Ni6ZnIn in P4/mmm by ML-r2SCAN → bulk modulus 181 GPa